In place of calculations or measurements, all entries below give a machine-learned model's estimate of what the named method would yield. Some random noise has been added.

Method: estimated HSE; property: E_b (positive if bound) for neutral pair from neutral constituents; structure: the Co-Li pair (Co_i–Li_Y) in cubic yttrium(III) oxide (Ia-3, cubic); value: 6.1 eV.
For Ag on Al's site next to interstitial Al in zinc-blende AlAs (F-43m), the estimated HSE association energy (neutral pair from neutral constituents, positive if bound) is about 3.6 eV.
In this work, the overall cluster binding energy (all species neutral, positive when more stable than the fully separated parts) for a dopant-vacancy complex of composition BeTe3V in germanium (Ge) at the estimated HSE level is 8.0 eV.
Based on estimated HSE, the binding energy of the complex (neutral pair from neutral constituents, positive if bound) for nitrogen-site bismuth next to nitrogen-site fluorine in zinc blende boron nitride is estimated at -0.9 eV.
Q: What is the estimated r²SCAN dopant segregation energy (positive if the dopant prefers the semiconductor interior to every interface site) for a single Te atom replacing Si at the junction of ZrOs and Si (001) (remark: an idealized interface)? A: -2.26 eV.
Q: What is the estimated r²SCAN dopant segregation energy (positive if the dopant prefers the semiconductor interior to every interface site) for a single Pt interstitial at the buried interface of NiSb-covered Si (001) (remark: an idealized interface)? A: about -2.4 eV.
Note that the estimated r2SCAN+rVV10 interfacial work of separation (both surfaces relaxed, impurity retained by the one that binds it more strongly) for the interface between In (101) and Mo₂N (100) containing 3.0e14 atoms/cm² of F (remark: this method has passed no lab check, and failed one on pairs that react) is 1.6 J m-2.
Estimated r²SCAN | Co at an interstitial site at the SiGe (001) face beneath a layer of TaRu (relaxed from COD 1523017) (remark: an idealized interface) | interface segregation energy (lowest-energy interface site minus semiconductor bulk site) | -2.92 eV
Note that the estimated HSE binding energy (positive if they attract) (between neutral defects) for Ca on Ge's site next to Sn on Ge's site in diamond-cubic Ge (Fd-3m) is 0.56 eV.
